Note: every value here is a machine-learned estimate of the named method's result; none was calculated or measured. Some random noise has been added.

Using ML-estimated HSE06, we find that the neutral complex binding energy for the N interstitial adjacent to a substitutional Se atom in Si is 0.9 eV.
With ML-estimated HSE06, the vacancy-dopant cluster binding energy (amount by which the neutral cluster lies below all its isolated neutral parts) for the Al2GeV complex in silicon is 3.2 eV.
Checked the ML-estimated HSE06 neutral-pair binding energy (positive when the pair is more stable than its separate neutral parts) for the nearest-neighbour configuration of a single Ca atom replacing Ga and a single Sb vacancy in GaSb (F-43m) and got 1.8 eV.
The ML-estimated r2SCAN result for the relaxed separation work of an overlayer of V(110) on LaAlO3(11-20) (rhombohedral perovskite structure) with 9.9e14 O atoms per square centimetre at the buried interface (remark: not checked against measurements) is about 1.6 J/m2.
System: an extra Cu atom between lattice sites at the buried interface of Lu3Si5-covered Ge(111) (remark: an idealized interface); functional: ML-estimated r2SCAN; interface segregation energy (referenced to the dopant inside the semiconductor, negative if the best interface site attracts it): -1.5 eV.
